Surrogate-model predictions

4H-SiC, In_Si-F_i complex by ML-predicted HSE06 => neutral complex dissociation energy 2.24 eV
2H-MoS2 (P63/mmc), first-neighbour pair formed by Mg at a site normally held by Mo and Mg at a site normally held by Mo by ML-HSE06 => binding energy (positive if they attract) (Mg_Mo(0) + Mg_Mo(0) → Mg_Mo–Mg_Mo(0)) 1.48 eV